Estimated by a model fitted to DFT

| formula | functional | remark | ideal work of separation (W_sep) [J/m2] |
|---|---|---|---|
| WB(001) (I4_1/amd) on a Nb3Ge(100) (Pm-3n) substrate | surrogate r2SCAN+rVV10 | - | 4.48 |
| TaC(100) (Fm-3m) on a Cu2CdSnTe4(103) (I-42m) substrate | surrogate r2SCAN+rVV10 | this method failed a lab check: work of separation | 0.89 |
| ScRh3(100) (Pm-3m) on a Ta2O5(110) (C2/c) substrate | surrogate r2SCAN+rVV10 | this method failed a lab check: work of separation | 1.94 |
| Rh(111) (Fm-3m) on a NaH(100) (Fm-3m) substrate | surrogate r2SCAN+rVV10 | this method failed a lab check: work of separation | 1.32 |
| Fd-3m LaRh2(110) on Ia-3 Dy2O3(110) | surrogate r2SCAN+rVV10 | this method failed a lab check: work of separation | 1.86 |
| SrPd2(111) (Fd-3m) on a MoO2(100) (P2_1/c) substrate | surrogate r2SCAN+rVV10 | - | 1.67 |
| Zr2Se(100) (Pnnm) on a HoMg(110) (Pm-3m) substrate | surrogate r2SCAN+rVV10 | - | 1.75 |
| Rh2P(111) (Fm-3m) on a Sr2PdO3(101) (Immm) substrate | surrogate r2SCAN+rVV10 | this method failed a lab check: work of separation | 1.15 |
| Pm-3n Mo3Ga(111) on Fm-3m Mg2Si(111) | surrogate r2SCAN+rVV10 | this method failed a lab check: work of separation | 2.47 |
| Sr4As2O(001) (I4/mmm) on a BeSiN2(010) (Pna2_1) substrate | surrogate r2SCAN+rVV10 | - | 1.73 |
| Pm-3m VTc(111) on P63/mmc C(0001) | surrogate r2SCAN+rVV10 | - | 1.38 |
| P63/mcm Hf5Ge3(10-10) on Pbam Bi2Al4O9(010) | surrogate r2SCAN+rVV10 | this method failed a lab check: work of separation | 2.86 |
| Pt(100) (Fm-3m) on a CoB(110) (Pnma) substrate | surrogate r2SCAN+rVV10 | - | 4.63 |
| MgAg(100) (Pm-3m) on a RuAl2(001) (Fddd) substrate | surrogate r2SCAN+rVV10 | this method failed a lab check: work of separation | 2.25 |
| CrO2(100) (P4_2/mnm) on an YAg(111) (Pm-3m) substrate | surrogate r2SCAN+rVV10 | - | 3.8 |
| P63/mmc Mg(10-11) on P63/mmc SrCuAs(10-10) | surrogate r2SCAN+rVV10 | this method failed a lab check: work of separation | 1.08 |